Machine-learning estimates, not calculations

{"compound": "PtIn2(111)/RbHoS2(0001) interface", "method": "estimated r2SCAN+rVV10", "remark": "this method failed a lab check: work of separation", "work of separation (WoS) [J/m2]": 0.33}
{"compound": "R-3 Mo3Te4(10-11) on Pm-3m YZn(110)", "method": "estimated r2SCAN+rVV10", "work of separation (WoS) [J/m2]": 1.9}
{"compound": "Ge(100)/Ca2SnO4(010) interface", "method": "estimated r2SCAN+rVV10", "work of separation (WoS) [J/m2]": 1.34}
{"compound": "Si(111)/Sb2Te3(0001) interface", "method": "estimated r2SCAN+rVV10", "work of separation (WoS) [J/m2]": 0.97}
{"compound": "TaSi2(10-10)/SrTiO3(100) interface", "method": "estimated r2SCAN+rVV10", "remark": "this method failed a lab check: work of separation", "work of separation (WoS) [J/m2]": 1.99}
{"compound": "Be(10-10)/PdCoO2(01-15) interface", "method": "estimated r2SCAN+rVV10", "work of separation (WoS) [J/m2]": 4.25}
{"compound": "I4/mmm La2BiO2(101) on P4/mmm FePd(101)", "method": "estimated r2SCAN+rVV10", "work of separation (WoS) [J/m2]": 1.81}
{"compound": "MgO2H2(0001)/GaF3(01-12) interface", "method": "estimated r2SCAN+rVV10", "work of separation (WoS) [J/m2]": 0.44}
{"compound": "Be(0001)/SiC(111)B (F-43m) interface", "method": "estimated r2SCAN+rVV10", "remark": "this method failed a lab check: work of separation", "work of separation (WoS) [J/m2]": 3.09}
{"compound": "P63/mmc Zr(10-10) on Fd-3m LaNi2(100)", "method": "estimated r2SCAN+rVV10", "work of separation (WoS) [J/m2]": 3.5}
{"compound": "Mg3NF3(100)/BaCu2Se2(100) interface", "method": "estimated r2SCAN+rVV10", "work of separation (WoS) [J/m2]": 1.21}
{"compound": "PtTe2(0001)/MoGe2(001) interface", "method": "estimated r2SCAN+rVV10", "work of separation (WoS) [J/m2]": 1.46}